Estimates for ideal, clean interfaces

cubic TmAu(111)/tetragonal SrS2(001); ML-predicted r2SCAN+rVV10 (remark: this method failed a lab check: work of separation); separation work 2.53 J/m2
C15 ZrW2(111)/L21 Co2FeAl(111); ML-predicted r2SCAN+rVV10; separation work 4.77 J/m2
CsCl-type SmRh(100)/cubic ZrO2(110); ML-predicted r2SCAN+rVV10 (remark: this method failed a lab check: work of separation); separation work 2.41 J/m2
cubic TbHg(110)/monoclinic Lu2WO6(100); ML-predicted r2SCAN+rVV10 (remark: this method failed a lab check: work of separation); separation work 1.96 J/m2
trigonal Ti3O(0001)/marcasite-type CuSe2(101); ML-predicted r2SCAN+rVV10; separation work 4.37 J/m2
orthorhombic YGe(111)/trigonal Pr2O3(0001); ML-predicted r2SCAN+rVV10 (remark: this method failed a lab check: work of separation); separation work 1.32 J/m2
cubic TaIr3(110)/hexagonal InGaO3(11-20); ML-predicted r2SCAN+rVV10 (remark: this method failed a lab check: work of separation); separation work 2.9 J/m2
B2 HoMg(110)/antiperovskite Sr3BiN(110); ML-predicted r2SCAN+rVV10 (remark: this method failed a lab check: work of separation); separation work 1.03 J/m2
tetragonal CoPt(001)/hexagonal Ta4AlC3(0001); ML-predicted r2SCAN+rVV10; separation work 5.78 J/m2
bcc Cs(110)/cubic Laves phase PrPt2(110); ML-predicted r2SCAN+rVV10; separation work 0.96 J/m2
cubic YPt3(100)/fcc Ag(111); ML-predicted r2SCAN+rVV10; separation work 2.89 J/m2
rhombohedral Bi(01-15)/fcc Cu(100); ML-predicted r2SCAN+rVV10; separation work 1.59 J/m2
TaN(10-11) [P-62m]/tetragonal SnO(001); ML-predicted r2SCAN+rVV10 (remark: this method failed a lab check: work of separation); separation work 0.92 J/m2
orthorhombic GeS(100)/tetragonal Bi2O2Se(101); ML-predicted r2SCAN+rVV10; separation work 0.37 J/m2
monoclinic NbAs2(001)/bcc Cs(100); ML-predicted r2SCAN+rVV10; separation work 1.07 J/m2
hexagonal NiSb(0001)/cubic PrB6(111); ML-predicted r2SCAN+rVV10; separation work 2.45 J/m2
Ga(010) on HfC(110) (rock salt structure); ML-predicted r2SCAN+rVV10 (remark: this method has passed no lab check, and failed one on pairs that react); ideal work of separation (W_sep) 3.1 J/m2
CsCl-type PrHg(100)/eulytite-type Bi4Ge3O12(100); ML-predicted r2SCAN+rVV10 (remark: this method failed a lab check: work of separation); separation work 3.1 J/m2
LaScO3(100) with a CuZn(110) overlayer; ML-predicted r2SCAN+rVV10 (remark: this method failed a lab check: a work of adhesion's change between two substrates); ideal work of separation (W_sep) 1.06 J/m2
bcc Cr(111)/tetragonal ZrO2(100); ML-predicted r2SCAN+rVV10 (remark: this method failed a lab check: work of separation); separation work 2.23 J/m2
I4/mmm TiH2(112) on Im-3m Nb(100); ML-predicted r2SCAN+rVV10; separation work 2.79 J/m2
rhombohedral Ca2PI(10-14)/orthorhombic Zn2SnO4(001) [spinel (100)]; ML-predicted r2SCAN+rVV10; separation work 1.49 J/m2
orthorhombic ZrGeTe4(010)/perovskite LaRhO3(001); ML-predicted r2SCAN+rVV10; separation work 0.72 J/m2
NbO(110) with a La(001) overlayer; ML-predicted r2SCAN+rVV10 (remark: this method has passed no lab check, and failed one on pairs that react); ideal work of separation (W_sep) 3.03 J/m2
hexagonal Nb3Se4(10-10)/orthorhombic BaMgF4(010); ML-predicted r2SCAN+rVV10 (remark: this method failed a lab check: work of separation); separation work 0.58 J/m2
trigonal Sc2C(01-11)/orthorhombic Ru4Si3(001); ML-predicted r2SCAN+rVV10; separation work 3.41 J/m2
cubic BaSnO3(110)/cubic Ge(100); ML-predicted r2SCAN+rVV10; separation work 1.56 J/m2
hexagonal Nb2AlC(10-10)/rhombohedral Ni3C(10-14); ML-predicted r2SCAN+rVV10; separation work 2.9 J/m2
fcc Pd(110)/TiSi2(021) [Cmcm]; ML-predicted r2SCAN+rVV10; separation work 4.65 J/m2
Fd-3m LaNi2(111) on Cmcm BaPd(010); ML-predicted r2SCAN+rVV10; separation work 1.22 J/m2
orthorhombic PbBi2S4(001)/rhombohedral Ba2NF(10-14); ML-predicted r2SCAN+rVV10; separation work 1.03 J/m2
I-43d Bi4Si3O12(100) on Fm-3m Rb2TeCl6(100); ML-predicted r2SCAN+rVV10; separation work 0.36 J/m2